Learned estimates of DFT results for known or invented materials.

According to ML-r²SCAN+rVV10, La6Ge2AsS3 (space group C2/m, No. 12) has a heat of formation of -1.89 eV per atom.

According to ML-GGA-PBEsol, Sc3In4Ge3Au4 (space group P-1, No. 2) has a heat of formation of -0.47 eV per atom.

At the ML-r²SCAN level, MoRu2 (space group R-3m, No. 166) shows a heat of formation of 0.07 eV per atom.

At the ML-r²SCAN level, ScTiFeAl3 (space group Cm) shows a heat of formation of -0.38 eV per atom.

At the ML-r²SCAN+rVV10 level, CaAlO2Br (space group C2/m, No. 12) shows a heat of formation of -3.02 eV per atom.

According to ML-r²SCAN, TiNi12 (space group Cmmm, No. 65) has a heat of formation of -0.08 eV per atom.

At the ML-r²SCAN level, Sc3Ca3Ge2Si (space group P-62m, No. 189) shows a heat of formation of -0.66 eV per atom.

According to ML-r²SCAN, Ti12AgIr5PdRh5 (space group P-6, No. 174) has a heat of formation of -0.78 eV per atom.